Compound; Symmetry; System; Theory; Remark; Result
ZnFe2CoAg5F16; R3m; -; ML-r2SCAN+U; -; hole mass 12.9 m_e
Er3Ni6Al2; Im-3m; -; ML-r2SCAN meta-GGA; -; electron-phonon resistivity at 300 K 64 μΩ·cm
TlBa₂FeO₅; C2/c; -; ML-r2SCAN+U; without LO-TO splitting; ω_max(Γ) 677 1/cm
MgAs₃Te; P2₁; -; ML-HSE06 hybrid DFT; -; predicted band gap 1.32 eV
amorphous Al₂O₃/AlZn interface; -; -; ML-r2SCAN meta-GGA; a learned potential made the glass; unrelaxed interfacial separation energy per unit area 1.41 J/m²
Cs₂CeAcS₄; P2₁; S vacancy; an ML model of the study of a defect (r2SCAN, against HSE06's band edges); further charges may be stable; defect formation energy at mid-gap under the most favorable growth conditions 0.80 eV
CsLaSiS₄; P2₁/m; -; ML-r2SCAN+rVV10; -; effective mass of electrons 1.38 m_e
Zn/GaN(101̄0) interface; -; -; ML-r2SCAN meta-GGA; -; specific interfacial energy 1.23 J/m²
Cs₃Pb₂(SO₄)₂Cl₃; C2/m; -; ML-HSE06 hybrid DFT; -; predicted band gap 4.98 eV
C₇H₁₆AgN₃O₄; P1̄; -; ML-HSE06 hybrid DFT; -; predicted band gap 5.12 eV
MgIr₂/Si(111) interface; -; -; ML-r2SCAN with HSE06 band edges; this method failed a lab check; Schottky barrier height for electrons 0.64 eV
glassy 72.8SiO₂·15.6La₂O₃·11.6HfO₂; -; -; ML-r2SCAN+rVV10; a learned potential made the glass; mass per unit volume 4.20 g cm⁻³